| crystal | symmetry | case | functional | remark | result |
|---|---|---|---|---|---|
| SrY2MgSe2S4 | Pn-3 | - | ML-HSE06 | - | predicted band gap 2.6 eV |
| Br₂Cl₂CuRb₂ | Fmmm | - | ML-r²SCAN+rVV10 | - | formation energy -1.5 eV/atom |
| Ag₅CoPd₆ | Cmmm | - | ML-r2SCAN | - | plasma frequency 5.1 eV |
| Zr₆₇B₃₃ metallic glass (at.%) | - | - | ML-r2SCAN | a learned potential made the glass; the modulus is about 15% above a fully relaxed glass's | Young's modulus 115 GPa |
| Ni(001) on Ta2C(01−12) (anti-CdI2 structure) | - | - | ML-r²SCAN+rVV10 | this method failed a lab check | work of separation 4.4 J/m² |
| L12 NbIr₃(110) contact on cubic SrZrO₃(100) | - | - | ML-r²SCAN+rVV10 with HSE06 band edges | this method failed a lab check | electron barrier 1.7 eV |
| As₂Ca₂Fe₄PdSn₆ | R3̄ | - | ML-r2SCAN | - | formation energy -0.2 eV/atom |
| Zr₄₆Ti₃₀B₁₆P₈ metallic glass (at.%) | - | - | ML-r2SCAN | a learned potential made the glass | density 5.6 g/cm³ |
| BaCr₉Ga₃O₁₉(101̄0) surface | P6₃mc | - | ML-r²SCAN+U | - | surface energy 1.8 J/m2 |
| MnO₄Sn | Pmn2₁ | - | ML-r²SCAN, quasi-harmonic to first order | - | mean linear thermal expansion at 300 K by r2SCAN 4 10⁻⁶/K |
| Sr2Cu3O4F2 | I4/mmm | at 300 K | ML-r2SCAN | - | isotopically pure lattice thermal conductivity 4 W/(m K) |
| Ba₃Ca₂O₆Sr | Pbcm | - | ML-r²SCAN and r²SCAN+rVV10 | - | electronic permittivity 3.8 |
| Ga₀.₆₈₇₅In₀.₃₁₂₅P/Ga₀.₇₅In₀.₂₅P heterojunction (substrate: GaAs(001)) | - | - | ML-HSE06 with spin–orbit coupling | this method failed a lab check | electron barrier from the first layer into the second 0.0 eV |
| AuCa₂Mn₂Y | P4₂/ncm | - | ML-r2SCAN | - | predicted band gap 0.0 eV |
| C14 Laves phase GdOs₂(213̄0) surface | - | - | ML-r2SCAN | - | work function 3.5 eV |
| In₀.₁₂₅Ga₀.₈₇₅As₀.₆₈₇₅Sb₀.₃₁₂₅/Al₀.₈₇₅In₀.₁₂₅P heterojunction (substrate: GaAs(001)) | - | - | ML-HSE06 with spin–orbit coupling | this method failed a lab check | electron barrier from the first layer into the second -0.2 eV |
| InSb2Se3 | P3m1 | - | ML-r²SCAN+rVV10 | - | bulk modulus 35 GPa |
| cubic Laves phase YPt₂(110) on monoclinic As₂Te₃(001) | - | - | ML-r²SCAN+rVV10 | this method failed a lab check | work of separation 2.2 J/m² |
| Ba3Sr2Pb5Se10 | I41/amd | carriers: both | ML-HSE06 with spin-orbit coupling where it matters | - | mean electron effective mass 0.25 m_e |
| BaYGa2 | P4/mmm | (110) surface | ML-r2SCAN | - | work function 2.8 eV |
| β-Al₀.₂₅In₀.₂₅Ga₁.₅O₃/β-Ga₁.₂₅Al₀.₇₅O₃ heterojunction (substrate: β-Al₀.₅In₀.₂₅Ga₁.₂₅O₃(2̄01)) | - | - | an ML model of a dielectric-dependent hybrid with spin–orbit coupling | this method failed a lab check | hole barrier from the first layer into the second 0.2 eV |
| a-ZnO–In₂O₃–Ga₂O₃ (89.5 mol% ZnO, 6.1 mol% In₂O₃, 4.4 mol% Ga₂O₃) | - | - | ML-r²SCAN+rVV10 | a learned potential made the glass | Young's modulus 93 GPa |
| Si2Sn3PtO12 | C2/c | - | ML-HSE06 | - | electronic permittivity 3.9 |
| SrTi₀.₅Sn₀.₅O₃/CaSnO₃ heterojunction (substrate: AgSbO₃(001)) | - | - | an ML model of a dielectric-dependent hybrid with spin–orbit coupling | this method failed a lab check | hole barrier from the first layer into the second 0.4 eV |
| Cr₂GaRu₈(310) surface | I4̄3m | - | ML-r2SCAN | - | surface energy 2.5 J/m2 |
| NbS₂ contact to ML SnSe₂ | - | - | ML-r²SCAN+rVV10 with HSE06 band edges | this method failed a lab check | electron barrier 1.0 eV |
| CuHf₆Se₄ | Cmcm | neutral vacancy on the Se sublattice, Se-rich | ML-r2SCAN | - | formation energy 3.7 eV |
| a-Ge₁₃As₅₆Se₂₃S₈ (at.%) | - | - | ML-r²SCAN+D3 | a learned potential made the glass | formation energy 0.0 eV/atom |
| MgCdGaSi2N5 | P21 | - | ML-r2SCAN | - | electronic permittivity by r2SCAN 4.8 |
| NbAlSiO5 | C2 | (001) surface | ML-r²SCAN+U | - | ionization energy 5.5 eV |
| CuGeTi₅ | R3m | - | ML-r²SCAN, quasi-harmonic to first order | - | mean linear thermal expansion at 300 K by r2SCAN 9 10⁻⁶/K |
| Al₃FGe₃Li₄O₁₂ | P4̄3n | pair of Al_Ge and Ge_Al antisite defects, charge: 0 | ML-r2SCAN | - | energy to exchange two nearby atoms 0.9 eV |